Crystal & Symmetry & Case & Theory & Ionization potential [eV] \\
\hline
Tl2Sn2O5 & Fm-3m & (100) surface & ML-DFT (r2SCAN) & 5.30 \\